Rough figures, taken from calculations and perturbed at random

Hf0.5Zr0.5O2 in hafnia's polar orthorhombic form, with Hf and Zr in alternate (001) planes, nearest-neighbor pair of tungsten substituting for hafnium and strontium replacing a hafnium atom by approximate HSE06 -> binding energy (attraction positive) for Sr_Hf(-2) + W_Hf(+2) → Sr_Hf–W_Hf(0) 0.85 eV
diamond cubic Si in Fd-3m, 1NN complex of interstitial Si with As at a site normally held by Si by approximate HSE06 (remark: As_Si–Si_i(0) has rearranged away from the named sites) -> neutral-state association energy 0.88 eV
monoclinic ZrO2, nearest-neighbour pair of N substituting for O and the La-on-Zr substitution by approximate HSE06 (remark: the host may rearrange around La_Zr–N_O(+5); La_Zr–N_O(+5) may not be converged) -> defect-pair binding energy for La_Zr(0) + N_O(+5) → La_Zr–N_O(+5) 1.24 eV
β-Si3N4 in P63/m, nearest-neighbour configuration of a single H interstitial and substitutional B on the Si site by approximate HSE06 -> binding energy, neutral complex from neutral partners 3.77 eV
rutile SnO2, single F atom replacing O and In occupying one Sn site on neighbouring sites by approximate HSE06 -> Fermi-level-dependent binding energy at the valence band's top 0.12 eV
α-Al2O3 in R-3c, C substituting for Al and N substituting for O on neighbouring sites by approximate HSE06 -> reaction energy gain for C_Al(-1) + N_O(-1) → C_Al–N_O(-2) 1.94 eV
4H-SiC, P_C-V_Si complex by approximate HSE06 (remark: P_C–v_Si can rearrange into a lower defect; v_Si can rearrange into a lower defect) -> binding energy (positive if they attract) (P_C(+1) + v_Si(-3) → P_C–v_Si(-2)) 3.72 eV
ferroelectric orthorhombic HfO2, substitutional Zr on the Hf site in the first coordination shell of Ta on the Hf sublattice by approximate HSE06 -> binding energy of the neutral pair 0.2 eV